Values estimated by a neural network for known or invented materials (not calculations).

Calculations on CsMnI6 [C2/m, monoclinic] with ML-r2SCAN+U+rVV10 yield a Young's modulus (Y) of 13.5 GPa.